Output of a DFT surrogate for real and hypothetical materials (not simulated directly):

ML-r2SCAN+rVV10 with HSE06 band edges run on chalcopyrite-ordered GaSb0.5As0.5, Ge incorporated on the Sb sublattice (Ge_Sb) (remark: further charges may be stable) finished: (0/−1) level relative to the valence band maximum = 0.00 eV
ML-DD-RSH-CAM run on orthorhombic ScAsO3 (Aea2), C incorporated on the As sublattice (C_As) (remark: further charges may be stable) finished: (0/−1) level relative to the valence band maximum = 3.04 eV